Machine-learning estimates, not calculations

With ML-estimated r²SCAN+rVV10, we obtain for P63/mmc NiAs(10-11) on Fm-3m Ag(100) a work of separation of 1.98 J m-2.
With ML-estimated r²SCAN+rVV10, we obtain for the Pa(101)/HfC(100) interface a work of separation of 3.4 J m-2.
Calculations on the SnO₂(100)/KDyS₂(10-11) interface with ML-estimated r²SCAN+rVV10 yield a work of separation of 0.7 J m-2.
Calculations on the Zr(10-10)/RbAlF₄(001) interface with ML-estimated r²SCAN+rVV10 (remark: this method failed a lab check: work of separation) yield a work of separation of 0.23 J m-2.